BaTe2F10 in C2/c, No. 15
functional: ML-r2SCAN and r2SCAN+rVV10
highest polar LO phonon frequency: 618 cm⁻¹

La2GeO4(SiO3) in P-1, No. 2
functional: ML-r2SCAN
highest polar LO phonon frequency: 1025 cm⁻¹

MgOsF6 in P-1, No. 2
functional: ML-PBEsol+U
highest polar LO phonon frequency: 689 cm⁻¹

SnH5V2PO3 in Cc, No. 9
functional: ML-r2SCAN+rVV10 and r2SCAN
highest polar LO phonon frequency: 2480 cm⁻¹